ML-r2SCAN on a learned potential's paths predicts that interstitial neodymium (Nd(i)) diffusion in NdVO4 (I4_1/amd) (ion charge: 3, path: the easiest) has a migration barrier of 0.49 eV.
ML-r2SCAN on a learned potential's paths gives interstitial germanium (Ge(i)) diffusion in BaCoGe (Pnma) (path: the easiest) a migration barrier of 0.76 eV.
ML-r2SCAN on a learned potential's paths gives beryllium diffusion via vacancies in B1 BeO (ion charge: 2, path: the easiest) a migration barrier of 1.53 eV.
ML-r2SCAN+rVV10 on a learned potential's paths gives indium diffusion via vacancies in InAlP2 (I-42d) (ion charge: 2, path: the easiest) a migration barrier of 1.51 eV.
ML-r2SCAN on a learned potential's paths predicts that oxygen diffusion via vacancies in Si2O3 (R-3c) (ion charge: -2, path: the easiest) has a migration barrier of 1.49 eV.
ML-r2SCAN on a learned potential's paths predicts that sulfur diffusion via vacancies in spinel NiCo2S4 (path: the easiest) has a migration barrier of 1.31 eV.
ML-r2SCAN on a learned potential's paths gives C migration by the vacancy mechanism in C6H10 (P-1) (path: the easiest) a migration barrier of 1.02 eV.
ML-r2SCAN on a learned potential's paths gives beryllium diffusion via vacancies in Be4Si2C5 (P-3m1) (path: the easiest) a migration barrier of 1.19 eV.
ML-r2SCAN on a learned potential's paths predicts that interstitial germanium (Ge(i)) diffusion in Fe6Ge5 (C2/m) (path: the easiest) has a migration barrier of 0.48 eV.
ML-r2SCAN+rVV10 on a learned potential's paths predicts that interstitial sulfur (S(i)) diffusion in Ta5SeS (I4_1/amd) (path: the easiest) has a migration barrier of 1.59 eV.
ML-r2SCAN on a learned potential's paths predicts that iron diffusion via vacancies in V3Fe3Sn4 (P-3m1) (path: the easiest) has a migration barrier of 1.29 eV.
ML-r2SCAN on a learned potential's paths predicts that Ta migration by the vacancy mechanism in Ta3Si (Pm-3n) (path: the easiest) has a migration barrier of 0.93 eV.
ML-r2SCAN on a learned potential's paths predicts that interstitial copper (Cu(i)) diffusion in Cu3TaTeSe3 (R3m) (ion charge: 1, path: the easiest) has a migration barrier of 0.23 eV.
ML-r2SCAN on a learned potential's paths gives oxygen diffusion via vacancies in AlO(NO3) (P6_3) (ion charge: -2, path: the easiest) a migration barrier of 0.77 eV.
ML-r2SCAN on a learned potential's paths predicts that interstitial copper (Cu(i)) diffusion in Cu3TeSe4 (Pmn2_1) (ion charge: 1, path: the easiest) has a migration barrier of 0.17 eV.
ML-r2SCAN on a learned potential's paths gives cobalt diffusion via vacancies in BaCoO2 (Cmcm) (ion charge: 2, path: the easiest) a migration barrier of 1.66 eV.
ML-r2SCAN on a learned potential's paths gives Ga migration by the interstitial mechanism in Ga5P3Te3 (Cm) (charge: 3, path: the easiest) a migration barrier of 0.61 eV.
ML-r2SCAN on a learned potential's paths predicts that zinc diffusion via vacancies in Hf2TiZn3Rh6O18 (R-3m) (path: the easiest) has a migration barrier of 0.75 eV.
ML-r2SCAN on a learned potential's paths predicts that oxygen diffusion via vacancies in Sr2Ru5O9 (P4/mmm) (path: the easiest) has a migration barrier of 1.36 eV.
ML-r2SCAN on a learned potential's paths gives Cr migration by the interstitial mechanism in Ta6Cr2NiSb2P3 (P-3m1) (path: the easiest) a migration barrier of 1.10 eV.
ML-HSE06 on a learned potential's paths gives H migration by the vacancy mechanism in Rb2O2H2SeCl4 (R3) (charge: 2, path: the easiest) a migration barrier of 0.55 eV.
ML-r2SCAN+rVV10 on a learned potential's paths gives interstitial chlorine (Cl(i)) diffusion in Sr3Cl2F4 (P4/nmm) (ion charge: 2, path: the easiest) a migration barrier of 0.13 eV.
ML-HSE06 on a learned potential's paths predicts that interstitial zinc (Zn(i)) diffusion in Zn6HfO8 (Fm-3m) (ion charge: 2, path: the easiest) has a migration barrier of 1.14 eV.
ML-r2SCAN+rVV10 on a learned potential's paths gives Se migration by the interstitial mechanism in BeZnSe2 (P-4m2) (path: the easiest) a migration barrier of 0.23 eV.
ML-r2SCAN on a learned potential's paths predicts that interstitial nitrogen (N(i)) diffusion in cubic antiperovskite Ca3SbN (path: the easiest) has a migration barrier of 0.89 eV.
ML-r2SCAN on a learned potential's paths gives boron diffusion via vacancies in La2NiHf5B2 (P4/mbm) (path: the easiest) a migration barrier of 2.34 eV.
ML-r2SCAN on a learned potential's paths gives Sc migration by the vacancy mechanism in Sc3HfSi (Pm-3m) (path: the easiest) a migration barrier of 0.64 eV.
ML-HSE06 on a learned potential's paths predicts that yttrium diffusion via vacancies in Rb2Ba2Y3AsO10 (P2_1/m) (ion charge: 3, path: the easiest) has a migration barrier of 2.26 eV.
ML-r2SCAN on a learned potential's paths predicts that germanium diffusion via vacancies in FeB-type ZrGe (path: the easiest) has a migration barrier of 0.73 eV.
ML-r2SCAN on a learned potential's paths gives N migration by the interstitial mechanism in Ta4Mo3N (Pm-3m) (path: the easiest) a migration barrier of 1.85 eV.
ML-r2SCAN+rVV10 on a learned potential's paths gives selenium diffusion via vacancies in TiTeSe (P3m1) (path: the easiest) a migration barrier of 1.51 eV.
ML-HSE06 on a learned potential's paths gives silver diffusion via vacancies in Y2Ag2US6 (C2/m) (ion charge: 2, path: the easiest) a migration barrier of 0.51 eV.